Properties predicted by machine learning for materials that may not exist:

La<sub>2</sub>NiI [P6<sub>3</sub>/mmc, No. 194]
functional: ML-r²SCAN
shear modulus: 16.1 GPa

Li<sub>4</sub>AlIn<sub>3</sub>Ge<sub>4</sub> [P6<sub>3</sub>mc, No. 186]
functional: ML-r²SCAN+rVV10
shear modulus: 37.9 GPa

Nd<sub>2</sub>Pd<sub>3</sub>Ge<sub>5</sub> [Ibam, No. 72]
functional: ML-r²SCAN
shear modulus: 43.5 GPa

KErGeO4 [Pnma]
functional: ML-r²SCAN
shear modulus: 46.2 GPa

Ti<sub>3</sub>Ru<sub>4</sub>Zn [P4/mmm, No. 123]
functional: ML-r²SCAN
shear modulus: 100 GPa

Zr<sub>2</sub>Ni<sub>2</sub>Sb<sub>2</sub>ZnAl [P-4m2, No. 115]
functional: ML-r²SCAN
shear modulus: 61 GPa

Ta<sub>3</sub>Cr<sub>2</sub>GaC [P3m1, No. 156]
functional: ML-r²SCAN
shear modulus: 120 GPa

La<sub>2</sub>Pt<sub>3</sub>Al<sub>4</sub>Si [P-4m2, No. 115]
functional: ML-r²SCAN
shear modulus: 34.0 GPa